Rough figures, taken from calculations and perturbed at random

crystal & space group & system & functional & remark & result \\
\hline
HfO2 & Pca21 & Sr on Hf's site next to Ti on Hf's site & approximate HSE06 & - & transition level above valence band (-3/-4) 5.78 eV \\
wurtzite GaN & P63mc & Al on Ga's site next to C on Ga's site & approximate HSE06 & at or just beyond a band edge in HSE06 & transition level above valence band (+1/0) 3.47 eV \\
alpha-aluminum(III) oxide & - & nearest-neighbor Hf_Al–Hf_Al pair & approximate HSE06 & some electrons of Hf_Al–Hf_Al(-3) may be the host's own & transition level above valence band (-2/-3) 7.4 eV \\